Rough figures, taken from calculations and perturbed at random.

The (2+/0) CTL below the CBM that approximate DFT-HSE06 assigns to the C-Ti pair (C_Al–Ti_Al) in sapphire (Al2O3) (remark: C_Al–Ti_Al(0) has rearranged away from the named sites) is 3.80 eV.
If you need the (0/-) CTL below the CBM for Hf on Y's site in cubic Y2O3 (Ia-3), approximate DFT-HSE06 gives -0.21 eV.
The entry for the N-Sc pair (N_O–Sc_Hf) in polar orthorhombic HfO2 (Pca21, No. 29) records the approximate DFT-HSE06 (3+/2+) CTL below the CBM as 4.95 eV.
Modelling the N-Sn pair (N_Ge–Sn_Ge) in Ge with approximate DFT-HSE06, one finds that the (+/0) CTL below the CBM is 0.49 eV.
For the Na-Na pair (Na_Cd–Na_Cd) in CdTe (remark: a lower state of Na_Cd–Na_Cd(0) may be missing), the (0/2-) CTL below the CBM expected from approximate DFT-HSE06 is about 1.2 eV.
Checked the approximate DFT-HSE06 (+/0) CTL below the CBM for N on C's site next to P on C's site in 4H-SiC (P63mc) and got about 0.21 eV.
Evaluating the (+/0) CTL below the CBM for Hf on In's site next to Li on Zn's site in InGaZnO4 (P2/m, an ordered alloy) with approximate DFT-HSE06 gives about 2.2 eV.
The (2-/3-) CTL below the CBM obtained with approximate DFT-HSE06 for the B-vacancy pair (B_C–Va_Si) in 4H-SiC (P63mc, No. 186) (remark: B_C–v_Si(-2) can rearrange into a lower defect; B_C–v_Si can rearrange into a lower defect) is 0.0 eV.
Going by approximate DFT-HSE06, the (3+/+) CTL below the CBM for C on Ga's site next to C on N's site in wurtzite GaN (P63mc) (remark: the host may rearrange around C_Ga–C_N(+3)) should be about 2.4 eV.
We report the approximate DFT-HSE06 (2+/+) CTL below the CBM for the Al-vacancy pair (Al_Ti–Va_O) in rutile (TiO2) (remark: sensitive to the host's soft mode) as 3.51 eV.
The approximate DFT-HSE06 number for the (2+/+) CTL below the CBM of the F-N pair (F_O–N_O) in zircon (ZrSiO4) is about 4.84 eV.
